Surrogate-model predictions

surrogate r2SCAN+rVV10 predicts that a face-centered cubic Pt(100)/rhombohedral LiRhO$_{2}$(10$\bar{1}$4) stack (remark: this method failed a lab check: work of separation) has an ideal work of separation (W$_{sep}$) of 2.1 J/m2.